Every entry in this file is a machine-learned estimate of what the listed functional would return, not a calculated or measured result. Some random noise has been added.

At the estimated HSE level, the cluster binding energy (isolated neutral vacancy and dopants minus the neutral cluster) for the Se2S2V cluster in diamond-cubic Ge (Fd3̄m) is 8.8 eV.
The estimated r²SCAN data give the impurity-modified work of separation for the Au(001)/NaCl(001) (rock salt structure) boundary decorated with oxygen at a dose of 1.2e15 cm^-2 (remark: not checked against measurements) as 0.1 J m⁻².
With exchange and correlation described by estimated HSE, the binding energy of the added interstitial for a vacancy decorated with three Sn on adjacent substitutional sites in diamond cubic Si (Fd-3m) after capturing a single titanium interstitial (remark: all defects neutral) is 1.9 eV.
Within the estimated HSE approximation, the binding energy of the added interstitial for the Ni_i defect added to the vacancy-centred MgV cluster in germanium (remark: all defects neutral) takes the value 1.8 eV.
Next is indium on a host lattice site at the Si(110) face beneath a layer of Zr₅Ge₃ (remark: an idealized interface), where estimated r²SCAN puts the energy of segregation (dopant at the optimal interface site minus dopant in the semiconductor) at -1.3 eV.
The value we adopt for the estimated r²SCAN interfacial work of separation (both surfaces relaxed, impurity retained by the one that binds it more strongly) of Rh(111)/CoSi(001) (FeSi structure) with 6.3 phosphorus atoms per square nanometre between film and substrate (remark: not checked against measurements) is about 1.7 J m⁻².
Note that the estimated HSE association energy (neutral pair from neutral constituents, energy released on pairing) for the Li–S complex (Li_Ge–S_Si) in zinc blende SiGe (atomically ordered alloy) is 3.1 eV.
Estimated HSE trap binding energy (last interstitial only, all species neutral, positive if trapped) for one chlorine atom in an interstitial position added to a monovacancy with four Sb substituted in its first shell in diamond-cubic Ge (Fd-3m): 1.2 eV.
In estimated HSE, the E_b (positive means attraction) for neutral defects associated with a defect pair of substitutional Sc on the Si site and a missing Hf atom in zircon-type HfSiO4 is 1.9 eV.
If you need the minimum segregation energy (interface minus semiconductor interior, at the most favourable site) for an extra zinc atom between lattice sites where a-Hf₀.₇Al₀.₃O₁.₅₉N₀.₁₈ meets SiGe(100) (remark: an idealized interface; a learned potential made the glass), estimated r²SCAN gives about -2.68 eV.
Using estimated HSE, we find that the complex binding energy (neutral pair from neutral constituents, energy released on pairing) for Sn on Ge's site next to interstitial Co in zinc-blende SiGe (F-43m, an ordered alloy) is about 0.3 eV.
According to estimated HSE, the pairing energy for neutral pair from neutral constituents (positive means attraction) for a defect pair of an Ag interstitial and a Cu interstitial in h-BN equals about 1.49 eV.
The estimated HSE association energy for neutral pair from neutral constituents (positive = bound) for a pair made of an oxygen interstitial defect and a carbon substitutional in Ge is about 1.0 eV.
Turning to a film of Al(111) on TaN(112̄0) (ε-TaN structure) with chlorine at an areal density of 8.4 nm^-2 at the interface (remark: not checked against measurements), the estimated r²SCAN separation energy per unit area (after relaxation, impurity kept on the side that minimizes the energy) amounts to 0.21 J m⁻².
As for tantalum at an interstitial site at the Si(110) face beneath a layer of NiGe (MnP type) (remark: an idealized interface), the energy of segregation (dopant at the optimal interface site minus dopant in the semiconductor) with estimated r²SCAN comes out at -2.45 eV.
Within estimated HSE, the Eb (energy released on pairing) for neutral defects for a complex of Na in an interstitial position and S incorporated on the Se sublattice in zincblende ZnSe (F-43m, #216) comes to 0.91 eV.
